Rough figures, taken from calculations and perturbed at random

HfZrO4 (Pc), O vacancy adjacent to a single Ta atom replacing Hf, an ordered alloy / approximate HSE06 / binding energy (positive if they attract) (Ta_Hf(-1) + v_O(0) → Ta_Hf–v_O(-1)): 0.73 eV
4H-silicon carbide (P63mc), P substitutional on C complexed with a vanadium substitutional on Si / approximate HSE06 hybrid DFT / binding energy Eb (neutral defects, positive means attraction): 2.59 eV
rhombohedral perovskite LaAlO3, Sr at a La site next to the Al vacancy / approximate HSE06 (remark: the host may rearrange around Sr_La–v_Al(0); the host may rearrange around v_Al(+1)) / stabilization energy of the pair in Sr_La(-1) + v_Al(+1) → Sr_La–v_Al(0): 0.75 eV
InGaZnO4 (P2/m), Al on Ga's site next to N on O's site, an ordered alloy / approximate HSE06 (remark: the host may rearrange around N_O(+2)) / binding energy (positive if they attract) (Al_Ga(0) + N_O(+2) → Al_Ga–N_O(+2)): 0.67 eV
diamond cubic Si, Ge on Si's site next to S on Si's site / approximate HSE06 / binding energy (positive if they attract) (Ge_Si(0) + S_Si(+2) → Ge_Si–S_Si(+2)): 0.28 eV
fluorite CaF2, La on Ca's site next to Na on Ca's site / approximate HSE06 / association energy for La_Ca(0) + Na_Ca(-1) → La_Ca–Na_Ca(-1): -0.21 eV
HfO2 (Pca21), N-on-O substitution immediately neighbouring N occupying one O site / approximate HSE06 (remark: N_O–N_O(+4) may not be converged) / binding energy of the +4 complex: 2.89 eV
quartz-type GeO2, Y atom occupying a Ge site paired with a V_O vacancy / approximate HSE06 (remark: Y_Ge can rearrange into a lower defect) / Fermi-level-dependent binding energy at mid-gap: 1.98 eV
beta-Ga2O3 (C2/m), Be replacing a Ga atom beside Be replacing a Ga atom / approximate HSE06 (remark: the host may rearrange around Be_Ga–Be_Ga(+2)) / binding energy at E_F = the host's own trapped hole's level: 0.16 eV
wurtzite AlN, Hf_Al-N_i complex / approximate HSE06 / energy released by the reaction Hf_Al(+1) + N_i(-1) → Hf_Al–N_i(0): 1.48 eV
alpha-quartz SiO2 (P3221), B-on-Si substitution immediately neighbouring a single Zr atom replacing Si / approximate HSE06 / equilibrium binding energy at the conduction band's bottom: 0.14 eV
wurtzite GaN, Zn on the Ga sublattice directly beside the H_i defect / approximate HSE06 / binding energy for all-neutral constituents: 4.03 eV
monoclinic ZrO2 (P21/c), nearest-neighbour pair of C at a site normally held by O and the H_i defect / approximate HSE06 / binding energy (attraction positive) for C_O(-2) + H_i(+1) → C_O–H_i(-1): 1.78 eV
2H-MoS2, selenium replacing a sulfur atom beside phosphorus in place of one sulfur atom / approximate HSE06 (remark: P_S–Se_S(-1) has its parts in two layers) / binding energy of the neutral pair: -0.27 eV
hexagonal La2O3, nearest-neighbor pair of strontium replacing a lanthanum atom and fluorine on the oxygen site / approximate HSE06 / charge-conserving binding energy for F_O(+1) + Sr_La(-1) → F_O–Sr_La(0): 0.12 eV
corundum (Al2O3), N in place of one O atom next to a Cu_i interstitial / approximate HSE06 / binding energy of the pair in charge state 0: 1.04 eV
tetragonal SnO, complex of N at an O site and a H_i interstitial / approximate HSE06 / stabilization energy of the pair in N_O(-1) + H_i(+1) → N_O–H_i(0): 0.33 eV
diamond, first-neighbour pair formed by interstitial C and Mg on the C sublattice / approximate HSE06 / energy lowering upon pairing, Mg_C(-1) + C_i(0) → Mg_C–C_i(-1): 4.54 eV
wurtzite ZnO, Li replacing a Zn atom paired with a Li_i interstitial / approximate HSE06 (remark: Li_Zn probably holds its hole too weakly here) / binding energy (positive if they attract) (Li_Zn(-1) + Li_i(+1) → Li_Zn–Li_i(0)): 1.04 eV
bixbyite Y2O3, vacancy of O next to a vacancy of Y / approximate HSE06 (remark: the host may rearrange around v_O–v_Y(+3); the host may rearrange around v_Y(+2); a lower state of v_Y(+2) may be missing) / binding energy with the Fermi level at the host's own trapped hole's level: 0.3 eV
zinc-blende InP (F-43m), Si substituting for In and Se substituting for P side by side / approximate HSE06 / association energy for Se_P(+1) + Si_In(+1) → Se_P–Si_In(+2): -0.24 eV
rutile (TiO2), Ga on Ti's site next to interstitial H / approximate HSE06 (remark: sensitive to the host's soft mode) / fixed-charge binding energy for Ga_Ti(-1) + H_i(0) → Ga_Ti–H_i(-1): 0.16 eV
sinoite (Si2N2O), Al on Si's site next to F on O's site / approximate HSE06 / defect-pair binding energy for Al_Si(-1) + F_O(-1) → Al_Si–F_O(-2): -0.18 eV
wurtzite BeO, nearest-neighbor pair of B at a Be site and B substituting for Be / approximate HSE06 / binding energy when E_F lies at mid-gap: -0.93 eV
diamond-cubic Ge (Fd-3m), As_Ge-C_Ge pair / approximate HSE06 / pair binding energy at total charge +1: -0.56 eV
bixbyite In2O3 (Ia-3), substitutional Ti on the In site and one C atom in place of a host O atom side by side / approximate HSE06 (remark: C_O–Ti_In(+7) has rearranged away from the named sites; the host may rearrange around C_O–Ti_In(+7); C_O–Ti_In(+7) may not be converged; C_O(+6) may not be converged) / energy released by the reaction C_O(+6) + Ti_In(+1) → C_O–Ti_In(+7): -1.17 eV
β-Si3N4 (P63/m), C_Si-Ti_Si pair / approximate HSE06 / binding energy associated with C_Si(-1) + Ti_Si(-1) → C_Si–Ti_Si(-2): 0.58 eV
Cu2O (Pn-3m), first-neighbour pair formed by a vacancy on the O sublattice and Zn substituting for Cu / approximate HSE06 / pair binding energy for a Fermi level at the conduction band's bottom: 0.22 eV
zinc-blende GaAs, As on Ga's site next to B on Ga's site / approximate HSE06 / energy released by the reaction As_Ga(+1) + B_Ga(0) → As_Ga–B_Ga(+1): 0.3 eV